Machine-learning estimates, not calculations

| formula | symmetry | case | theory | remark | result |
|---|---|---|---|---|---|
| polar orthorhombic HfO2 | - | Lu at a site normally held by Hf and the F-on-O substitution on neighbouring sites | ML-HSE06 | - | binding energy of the pair in charge state -2 0.22 eV |
| 4H-SiC | - | Be_Si-Li_C complex | ML-estimated HSE06 | shallow levels aren't counted | +1/0 level relative to the VBM 0.81 eV |
| α-gallium mononitride | - | defect pair of the Li interstitial and the vanadium interstitial | surrogate HSE06 | - | binding energy (positive if they attract) (Li_i(+1) + vanadium_i(+3) → Li_i–vanadium_i(+4)) -1.06 eV |
| alpha-quartz SiO2 | - | nearest-neighbor pair of an extra, interstitial F atom and an extra, interstitial Cu atom | ML-estimated HSE06 | shallow levels aren't counted | +1/0 level, VBM-referenced 2.53 eV |
| α-Al2O3 | - | calcium at an aluminum site paired with molybdenum replacing an aluminum atom | ML-predicted HSE06 | - | Fermi-level-dependent binding energy at the valence band's top -0.32 eV |
| Hf0.5Zr0.5O2 in hafnia's polar orthorhombic form, with Hf and Zr in alternate (001) planes | - | complex of a W_Zr substitution and a Cu_i interstitial | surrogate HSE06 | - | binding energy (positive if they attract) (between neutral defects) 0.91 eV |
| bixbyite Y2O3 | - | Mg_Y-Zr_Y complex | ML-estimated HSE06 | shallow levels aren't counted | thermodynamic charge transition level (-1/-2) from the valence band 5.55 eV |
| monoclinic zirconium oxide | - | silicon atom occupying a zirconium lattice site paired with vanadium at an interstitial site | estimated hybrid DFT (HSE06) | - | pairing energy (EF = Ev + Eg/2, positive means attraction) 1.1 eV |
| bixbyite Sc2O3 | - | Mn on interstitial sites, q = +2 | estimated HSE06 | - | long-range migration barrier 0.99 eV |
| anatase TiO2 | - | nearest-neighbour configuration of the Li-on-Ti substitution and the Y_Ti substitutional defect | ML-predicted HSE06 | shallow levels aren't counted | -1/-2 ionization level above the VBM 1.48 eV |
| rhombohedral perovskite LaAlO3 | - | defect pair of vanadium at an interstitial site and Si incorporated on the Al sublattice | ML-estimated HSE06 hybrid DFT | shallow levels aren't counted | (+4/+5) transition level above the valence band 0.85 eV |
| diamond cubic Si | Fd-3m | interstitial Fe paired with one P atom in place of a host Si atom at nearest-neighbour distance | ML-estimated HSE06 | shallow levels aren't counted | ε(+1/0) − E_V 1.12 eV |
| zinc-blende GaAs | - | Al on Ga's site next to Be on Ga's site | ML-predicted HSE06 | - | binding energy in the neutral charge state -0.02 eV |
| bixbyite In2O3 | Ia-3 | nearest-neighbour pair of a vacant In site and the Ca-on-In substitution | estimated HSE06 | - | neutral-state association energy 1.42 eV |